# A fitted model's guesses

[ML-HSE06 with spin–orbit coupling] AlSb0.1875As0.8125/Ge, coherently strained to (001)-oriented InP (remark: this method failed a lab check): CBO (Ge relative to AlAs0.8125Sb0.1875) = -0.39 eV
[ML-r2SCAN] monoclinic KNa3Ga4Te8 (C2, No. 5): r2SCAN high-frequency relative permittivity = 6.27
[ML-r2SCAN+rVV10] monoclinic LaCuS2 (P2_1/c, No. 14): B0 = 78 GPa
[ML-r2SCAN] solid solution of platinum in rhodium at a temperature of 400 K: Gibbs free energy of grain boundary segregation = -0.23 eV